Estimated by a model fitted to DFT

| compound | symmetry | system | theory | result |
|---|---|---|---|---|
| wurtzite GaN | - | O on N's site next to interstitial Fe | ML-HSE06 | energy released by the reaction O_N(+1) + Fe_i(+2) → O_N–Fe_i(+3) -1.31 eV |
| α-Al2O3 | - | complex of As replacing an O atom and Sc at an Al site | ML-predicted HSE06 | stabilization energy of the pair in As_O(+1) + Sc_Al(0) → As_O–Sc_Al(+1) 0.47 eV |
| 4H-SiC | - | P on the Si sublattice paired with the Au_C substitutional defect at nearest-neighbour distance | ML-predicted HSE06 | binding energy (positive if they attract) (Au_C(-2) + P_Si(+1) → Au_C–P_Si(-1)) 2.01 eV |
| HfO2 | Pca21 | one Mn atom in place of a host Hf atom paired with the Na-on-Hf substitution at nearest-neighbour distance | ML-HSE06 | binding energy for Mn_Hf(-1) + Na_Hf(-3) → Mn_Hf–Na_Hf(-4) -0.21 eV |
| bixbyite In2O3 | Ia-3 | Co_i interstitial beside B substituting for In | ML-predicted HSE06 | E_B (neutral) 0.88 eV |